formula	symmetry	system	theory	remark	result
La3O6Y	R-3	magnesium incorporated on the yttrium sublattice	ML-HSE06	further charges may be stable	acceptor ionization energy (0/-1) 0.82 eV
BiFrMgTe3	P2_1/m	temperature: 300	ML-r2SCAN+rVV10	-	direction-averaged phonon thermal conductivity of the isotopically pure crystal at 300 K from the Boltzmann transport equation with r2SCAN 0.60 W/m-K
amorphous Ga2O3-SnO2-ZnO (30.4 mol% ZnO and 26.6 mol% Ga2O3, balance SnO2)	-	-	ML-r2SCAN+rVV10	a learned potential made the glass	mass density 5.91 g/cm^3
C12Cr13	R-3	-	ML-r2SCAN	-	ΔE_f 0.09 eV atom⁻¹
interface between crystalline W3MoC4 and HfSiO4	-	-	ML-r2SCAN	a learned potential made the glass	unrelaxed W_ad 0.84 J m⁻²
Cu2Nd2O10PtZn3	C2/m	absolute temperature 300 K	ML-r2SCAN	-	phonon thermal conductivity of the isotopically pure crystal 5.0 W/m-K
B2Be2La2O9Sn	C2/c	neutral vacant lanthanum site, La-rich growth conditions	ML-r2SCAN	-	E_f 10.27 eV
4H-SiC(000-1)/La5Si3 interface	-	-	ML-r2SCAN	-	interfacial energy σ 1.50 J m⁻²
Fe2MgPt3	Cmmm	-	ML-r2SCAN	-	estimated bandgap energy 0.00 eV
YInS3	P21/m	-	ML-r2SCAN+rVV10	without LO-TO splitting	maximum zone-center phonon frequency (no LO-TO splitting) 366 cm-1
amorphous GeO2-MgO (48 mol% MgO, balance GeO2)	-	-	ML-r2SCAN	a learned potential made the glass	estimated electronic gap counting tail states 3.51 eV
ordered Ti0.5Zr0.5W	Fm-3m	-	ML-r2SCAN	-	bulk modulus K 189 GPa
F8Tl2Zn	C2/m	-	ML-HSE06	-	estimated bandgap energy 3.31 eV
GaAs/Al0.0625Ga0.9375As0.6875Sb0.3125 interface on GaAs0.1875Sb0.8125(001)	-	-	ML-HSE06+SOC	this method failed a lab check	valence band offset ΔE_v (positive if lower in Al0.0625Ga0.9375As0.6875Sb0.3125) -0.10 eV
amorphous Sb50In26Ca24	-	-	ML-r2SCAN with HSE06's shift	a learned potential made the glass; this method failed a lab check	estimated Tauc bandgap E_g 0.91 eV
amorphous Al2O3-SiO2-La2O3 (37.2 mol% Al2O3 and 17.8 mol% La2O3, balance SiO2)	-	-	ML-r2SCAN+rVV10	a learned potential made the glass	formation energy per atom -3.30 eV atom⁻¹
amorphous Hf0.78La0.22O0.85N0.69	-	-	ML-r2SCAN	a learned potential made the glass	static dielectric constant 24.6
Ba2BiF2	I4/mmm	-	ML-r2SCAN	-	ΔE_f -2.95 eV atom⁻¹
BPd3Ti	Cmmm	-	ML-r2SCAN	-	ω_p 3.48 eV
Zr2CuSi	Pnma	(011) surface	ML-r2SCAN	-	NH3 adsorption energy using the regularized-restored SCAN (r²SCAN) functional -1.24 eV
Mg35Mo2W32	Cmmm	-	ML-r2SCAN	-	bulk modulus K 102 GPa
amorphous Te64N36 oxynitride with 27% N	-	-	ML-r2SCAN	a learned potential made the glass	static dielectric constant 17.6
CaO2(001) [I4/mmm] deposited on TiSi(210) [Pnma]	-	-	ML-r2SCAN+rVV10	this method failed a lab check	ideal work of separation 4.84 J m⁻²
CuPd(110) on ZrO2-ended BaZrO3(001) (cubic perovskite structure)	-	-	ML-r2SCAN+rVV10 with HSE06 band edges	-	n-type Schottky barrier height 2.08 eV